{"compound": "monoclinic C2H3Cl3", "space_group": "P21/c", "method": "ML-r²SCAN shifted to the HSE06 gap with spin–orbit coupling", "absorption threshold for vertical transitions at α = 1 μm⁻¹ [eV]": 6.09}
{"compound": "cubic NbRb3Se4", "space_group": "I-43m", "method": "ML-r²SCAN+rVV10 and r²SCAN", "highest longitudinal piezoelectric constant e [C m⁻²]": 0.26}
{"compound": "orthorhombic GaLiS2", "space_group": "Pna21", "method": "ML-r²SCAN", "electronic contribution to the polarizability [Å³ per formula unit]": 10.2}
{"compound": "orthorhombic B4NbZr3", "space_group": "Amm2", "method": "ML-r²SCAN", "solar absorptivity of the opaque material [%]": 48.2}
{"compound": "tetragonal MoO6Sr2V", "space_group": "P4/mmm", "method": "ML-r²SCAN", "largest atom-resolved magnetic moment [μB]": 0.93}
{"compound": "orthorhombic Co6Gd3Mg5", "space_group": "Immm", "method": "ML-r²SCAN", "ΔHf (incl. SOC) [eV/atom]": -0.02}
{"compound": "LuTlTe3", "space_group": "Cmc21", "system": "neutral Te vacancy", "method": "ML-HSE06+D3", "M_tot(with vacancy) − M_tot(pristine) [μB]": -0.002}
{"compound": "trigonal CoF6Pt", "space_group": "P-31c", "system": "at 300 K", "method": "ML-r²SCAN+U", "lattice thermal conductivity κl in the c direction [W/(m K)]": 7.6}
{"compound": "monoclinic Co7Cu3", "space_group": "C2/m", "method": "ML-r²SCAN", "plasmonic FOM (−Re ε/Im ε) at 633 nm": 0.62}
{"compound": "rhombohedral InF3 (01-12)/α-SrTa2O6 (100) junction", "method": "ML-r²SCAN+rVV10 with HSE06 band edges", "electron barrier from the substrate into the film [eV]": -0.70}
{"compound": "orthorhombic Bi2SiO5 (110)/tetragonal InGaP2 (100) [zincblende (110)] junction", "method": "ML-r²SCAN+rVV10 with HSE06 band edges", "electron barrier from the substrate into the film [eV]": -0.10}
{"compound": "orthorhombic Ir2Rh2Sn", "space_group": "Immm", "method": "ML-r²SCAN", "ε2 at 0.5 eV excluding the intraband (Drude) term": 105}
{"compound": "Bi3PO4", "space_group": "P63", "system": "Cl on O's site, in the growth that favours it most", "method": "ML-r²SCAN with HSE06 band edges", "remark": "further charges may be stable", "formation energy in the 0 charge state with the Fermi level at the valence band maximum [eV]": 2.10}
{"compound": "monoclinic AgCuFeSnTe4", "space_group": "C2/c", "method": "ML-r²SCAN+rVV10", "θD (from mean phonon frequency) [K]": 207}
{"compound": "monoclinic GeMg4Te6", "space_group": "Cc", "method": "ML-r²SCAN with spin–orbit coupling", "valence-band spin splitting [meV]": 9.60}
{"compound": "Sr2Pt4CuSb3", "space_group": "P-4m2", "method": "ML-r²SCAN", "position of the reflectivity dip [nm]": 597}